Predictions of a model fitted to DFT (not simulated directly)

- glassy H₂₁N₂₅Si₅₄ (ρ = 2.631 g/cm³): ML-r²SCAN+rVV10 (remark: a learned potential made the glass) tensile modulus 152 GPa
- glassy Al₂O₃–ZrO₂–Y₂O₃ (36.1 mol% Al₂O₃, 49.6 mol% ZrO₂, 14.3 mol% Y₂O₃): ML-r²SCAN+rVV10 (remark: a learned potential made the glass) tensile modulus 136 GPa
- glassy TiO₂–Sc₂O₃–Al₂O₃ (81 mol% TiO₂, 13.1 mol% Sc₂O₃, 6 mol% Al₂O₃): ML-r²SCAN+rVV10 (remark: a learned potential made the glass) tensile modulus 130 GPa
- glassy Si₅₄As₁₈Se₂₈ (at.%): ML-r²SCAN+rVV10 (remark: a learned potential made the glass) tensile modulus 46.4 GPa
- melt-quenched amorphous Cu₃₇Zr₂₅Ge₂₆P₁₂ (at.%): ML-r2SCAN (remark: a learned potential made the glass; the modulus is about 15% above a fully relaxed glass's) tensile modulus 105 GPa
- amorphous N42Co30B28: ML-r2SCAN (remark: a learned potential made the glass; the modulus is about 15% above a fully relaxed glass's) tensile modulus 139 GPa
- glassy C₂₄H₂₀N₉Si₄₇ (ρ = 3.193 g/cm³): ML-r²SCAN+rVV10 (remark: a learned potential made the glass) tensile modulus 294 GPa
- amorphous Ti66Hf34 oxide: ML-r²SCAN+rVV10 (remark: a learned potential made the glass) tensile modulus 132 GPa
- glassy In₁₆Ge₂₇Se₅₇ (at.%): ML-r²SCAN+rVV10 (remark: a learned potential made the glass) tensile modulus 28.4 GPa
- glassy ZrO₂–TiO₂–HfO₂–SiO₂ (63 mol% ZrO₂, 17 mol% TiO₂, 13 mol% HfO₂, 7 mol% SiO₂): ML-r²SCAN+rVV10 (remark: a learned potential made the glass) tensile modulus 134 GPa
- amorphous Si72N25H3 at 2.418 g/cm³: ML-r²SCAN+rVV10 (remark: a learned potential made the glass) tensile modulus 136 GPa
- amorphous Zr44Hf28La25Te3 oxide: ML-r²SCAN+rVV10 (remark: a learned potential made the glass) tensile modulus 117 GPa
- glassy La₂O₃–Lu₂O₃–ZrO₂ (42.2 mol% La₂O₃, 41.3 mol% Lu₂O₃, 16.5 mol% ZrO₂): ML-r²SCAN+rVV10 (remark: a learned potential made the glass) tensile modulus 97 GPa
- amorphous Te86Si14 oxide: ML-r²SCAN+rVV10 (remark: a learned potential made the glass) tensile modulus 47.2 GPa
- glassy Sb₅₈P₂₉Te₁₃ (at.%): ML-r²SCAN+rVV10 (remark: a learned potential made the glass) tensile modulus 31.4 GPa
- glassy Al₁₃Se₈₇ (at.%): ML-r²SCAN+rVV10 (remark: a learned potential made the glass) tensile modulus 14.7 GPa